Surrogate-model predictions

| compound | functional | remark | result |
|---|---|---|---|
| tetragonal TaO<sub>2</sub>(100) with a MgCu2-type YNi<sub>2</sub>(100) overlayer | ML-predicted r2SCAN+rVV10 | - | interface separation energy 2.48 J m-2 |
| Cu3Au-type NbIr<sub>3</sub>(100) with a bcc Cr(100) overlayer | ML-predicted r2SCAN+rVV10 | - | interface separation energy 5.12 J m-2 |
| Im-3m V(111) on P21/c Co2Al9(101) | ML-predicted r2SCAN+rVV10 | - | interface separation energy 4.18 J m-2 |
| hexagonal ScB<sub>2</sub>(0001) with a hexagonal WC(11-20) overlayer | ML-predicted r2SCAN+rVV10 | - | interface separation energy 5.33 J m-2 |
| cubic Ca<sub>3</sub>SnO(110) with a rhombohedral Bi(01-12) overlayer | ML-predicted r2SCAN+rVV10 | this method failed a lab check: work of separation | interface separation energy 1.1 J m-2 |
| monoclinic BiVO<sub>4</sub>(110) with an orthorhombic ScAlN<sub>2</sub>(010) [wurtzite (10-10)] overlayer | ML-predicted r2SCAN+rVV10 | - | interface separation energy 1.94 J m-2 |
| I4/mcm Ta2Si(112) on P-3m1 BaMg2As2(0001) | ML-predicted r2SCAN+rVV10 | this method failed a lab check: work of separation | interface separation energy 1.76 J m-2 |
| Pmn21 WTe2(001) on P-3m1 ZrTe2(0001) | ML-predicted r2SCAN+rVV10 | - | interface separation energy 0.3 J m-2 |
| tetragonal Mo<sub>2</sub>B(001) with a C11b TaNi<sub>2</sub>(001) overlayer | ML-predicted r2SCAN+rVV10 | - | interface separation energy 4.87 J m-2 |
| Pbcn Rh2O3(001) on C2/m SrBi2O4(100) | ML-predicted r2SCAN+rVV10 | - | interface separation energy 0.77 J m-2 |
| cubic Si(110) with a rhombohedral NaHoS<sub>2</sub>(10-11) overlayer | ML-predicted r2SCAN+rVV10 | - | interface separation energy 1.06 J m-2 |
| cubic LaSb(100) with an orthorhombic V<sub>3</sub>B<sub>4</sub>(110) overlayer | ML-predicted r2SCAN+rVV10 | - | interface separation energy 1.84 J m-2 |
| cubic SiGe(110) with a cubic ZnAl<sub>2</sub>O<sub>4</sub>(100) overlayer | ML-predicted r2SCAN+rVV10 | - | interface separation energy 2.26 J m-2 |
| Cu3Au-type VIr<sub>3</sub>(110) with a rhombohedral perovskite LaCuO<sub>3</sub>(11-20) overlayer | ML-predicted r2SCAN+rVV10 | - | interface separation energy 3.88 J m-2 |
| rhombohedral MoS<sub>2</sub>(0001) with a monoclinic La<sub>2</sub>SiO<sub>5</sub>(010) overlayer | ML-predicted r2SCAN+rVV10 | - | interface separation energy 0.36 J m-2 |
| CsCl-type YAg(110) with a cubic CoAl(100) overlayer | ML-predicted r2SCAN+rVV10 | - | interface separation energy 3.9 J m-2 |
| orthorhombic Pd<sub>3</sub>Te<sub>2</sub>(010) with a B2 SmRh(100) overlayer | ML-predicted r2SCAN+rVV10 | - | interface separation energy 3.02 J m-2 |
| rock-salt NiO(100) with a CrB-type TaB(001) overlayer | ML-predicted r2SCAN+rVV10 | this method failed a lab check: work of separation | interface separation energy 2.29 J m-2 |
| hexagonal CdSe(10-10) with a rhombohedral AgScO<sub>2</sub>(0001) overlayer | ML-predicted r2SCAN+rVV10 | - | interface separation energy 1.26 J m-2 |
| NaCl-type InTe(111) with a trigonal V<sub>6</sub>C<sub>5</sub>(0001) overlayer | ML-predicted r2SCAN+rVV10 | - | interface separation energy 1.78 J m-2 |
| Pm-3m MgAg(111) on Fm-3m CoSi2(111) | ML-predicted r2SCAN+rVV10 | - | interface separation energy 2.1 J m-2 |
| Fm-3m Th(111) on Pnma PtSi(100) | ML-predicted r2SCAN+rVV10 | - | interface separation energy 3.68 J m-2 |
| cubic CoGa(110) with an orthorhombic ZrTe<sub>5</sub>(010) overlayer | ML-predicted r2SCAN+rVV10 | - | interface separation energy 0.92 J m-2 |
| hexagonal TaS<sub>2</sub>(0001) with an orthorhombic HfTe<sub>5</sub>(010) overlayer | ML-predicted r2SCAN+rVV10 | - | interface separation energy 0.27 J m-2 |
| WB(112)/Hf(0001) interface | ML-predicted r2SCAN+rVV10 | this method has passed no lab check, and failed one on pairs that react | work of interfacial separation per unit area 4.76 J m-2 |
| Fm-3m LaSb(100) on I-42m V3S(100) | ML-predicted r2SCAN+rVV10 | - | interface separation energy 2.21 J m-2 |
| monoclinic HfSe<sub>3</sub>(001) with a cubic GaP(110) overlayer | ML-predicted r2SCAN+rVV10 | - | interface separation energy 0.35 J m-2 |
| rhombohedral SrZrN<sub>2</sub>(10-14) with a tetragonal Ag<sub>2</sub>BaGeS<sub>4</sub>(001) overlayer | ML-predicted r2SCAN+rVV10 | - | interface separation energy 0.75 J m-2 |
| tetragonal Nb<sub>5</sub>Ge<sub>3</sub>(211) with an orthorhombic MoGe<sub>2</sub>(101) overlayer | ML-predicted r2SCAN+rVV10 | - | interface separation energy 3.31 J m-2 |
| orthorhombic NiGe(011) with an orthorhombic Ni<sub>2</sub>Si(001) overlayer | ML-predicted r2SCAN+rVV10 | - | interface separation energy 2.93 J m-2 |
| Ca-terminated CaZrO<sub>3</sub>(010)/Hf(0001) interface | ML-predicted r2SCAN+rVV10 | this method failed a lab check: a work of adhesion's change between two substrates | work of interfacial separation per unit area 1.78 J m-2 |
| orthorhombic Y<sub>3</sub>Ge<sub>5</sub>(011) with an orthorhombic PdGe(011) overlayer | ML-predicted r2SCAN+rVV10 | - | interface separation energy 1.73 J m-2 |